Rough figures, taken from calculations and perturbed at random

approximate HSE06 gives V_N-Ge_Al in aluminum nitride a (+1/0) donor level above the valence band of 2.57 eV.
approximate HSE06 predicts that C on O's site next to Ca on Hf's site in monoclinic HfO2 (space group P21/c) (remark: the host may rearrange around C_O–Ca_Hf(+4)) has a (+4/+2) transition level above the valence band of 2.13 eV.
approximate HSE06 predicts that V_O-B_Si in α-quartz silica (space group P3221, trigonal) has a (0/-1) acceptor level above the valence band of 5.13 eV.
approximate HSE06 gives H_i-V_Mg in magnesium oxide a (0/-1) acceptor level above the valence band of 0.83 eV.
approximate HSE06 gives O_i-H_i in α-alumina (remark: the host may rearrange around H_i–O_i(-3)) a (-1/-3) transition level above the valence band of 6.22 eV.
approximate HSE06 gives O_i-V_Ge in zinc-blende Si0.5Ge0.5 (space group F-43m, cubic) (long-range-ordered alloy) (remark: the host may rearrange around v_Ge–O_i(-1); v_Ge–O_i(-2) can rearrange into a lower defect; the host may rearrange around v_Ge–O_i(-2); v_Ge–O_i can rearrange into a lower defect) a (-1/-2) double acceptor level above the valence band of 0.49 eV.
approximate HSE06 predicts that V_O-La_Hf in ordered Hf0.5Zr0.5O2 (space group Pc, monoclinic) (long-range-ordered alloy) has a (-1/-2) double acceptor level above the valence band of 4.92 eV.
approximate HSE06 gives H_i-B_C in beta-silicon carbide a (+1/0) donor level above the valence band of 0.57 eV.
approximate HSE06 gives Si_Sc-N_O in C-type scandium oxide a (0/-2) transition level above the valence band of 5.65 eV.
approximate HSE06 gives Li_Ga-C_N in gallium nitride (remark: C_N–Li_Ga(+5) can rearrange into a lower defect; C_N–Li_Ga(+5) may not be converged; C_N–Li_Ga(+3) can rearrange into a lower defect; C_N–Li_Ga can rearrange into a lower defect) a (+5/+3) transition level above the valence band of 0.06 eV.
approximate HSE06 gives the Al_C defect in carbon (space group Fd-3m, cubic) a (+1/0) donor level above the valence band of 0.11 eV.
approximate HSE06 predicts that Hf_Ge-Al_Ge in α-quartz germanium dioxide (space group P3121, trigonal) (remark: the host may rearrange around Al_Ge–Hf_Ge(+1)) has a (+1/0) donor level above the valence band of 0.52 eV.